These notes report only estimates from a machine-learned model of what the named methods would give, not calculations or measurements. Some random noise has been added.

As for Mn on C's site next to Na on C's site in C (Fd-3m), the pair binding energy (neutral defects, energy released on pairing) with ML-estimated HSE06 comes out at 2.3 eV.
Estimated binding energy (positive means attraction) for neutral pair from neutral constituents for a Taᵢ-Bᵢ pair in cubic Sc₂O₃ (ML-estimated HSE06): 0.92 eV.
Based on ML-estimated HSE06, the binding energy E_b for neutral defects (> 0 is attractive) for Ga on Sn's site next to interstitial H in rutile SnO2 (P42/mnm) is estimated at 3.0 eV.
For a vacancy of Hf next to Sb on Si's site in HfSiO4 (I41/amd), the ML-estimated HSE06 binding energy Eb (neutral pair from neutral constituents, energy released on pairing) is 6.2 eV.
Question: For interstitial N next to interstitial S in zinc-blende AlAs (F-43m), what is the pair binding energy for neutral pair from neutral constituents (positive if bound) in ML-estimated HSE06? Answer: about 0.9 eV.
If ML-estimated HSE06 is used for the V_In–Ru_In complex in CuAu-type In0.5Ga0.5As (ordered alloy), the resulting E_bind for neutral defects (isolated defects minus complex) is 0.2 eV.
Next is the complex formed by Al incorporated on the Ge sublattice and La incorporated on the Ge sublattice (AlGe–LaGe) in rutile germanium(IV) oxide, where ML-estimated HSE06 puts the binding energy (positive if they attract) (between neutral defects) at 0.3 eV.
The value we adopt for the ML-estimated HSE06 binding energy (positive if they attract) (between neutral defects) of the cobalt–zinc complex (Co_i–Zn_i) in zincblende gallium antimonide is about 1.6 eV.
The value we adopt for the ML-estimated HSE06 E<sub>bind</sub> (neutral pair from neutral constituents, > 0 is attractive) of a nearest-neighbor Bi<sub>O</sub>–Ta<sub>i</sub> pair in monoclinic hafnium oxide is about 3.1 eV.
Q: What is the ML-estimated HSE06 binding energy of the complex for neutral pair from neutral constituents (positive means attraction) for a Mo atom occupying a Hf lattice site complexed with a Zr atom occupying a Hf lattice site (MoHf–ZrHf) in zircon-type hafnium silicate? A: 0.8 eV.
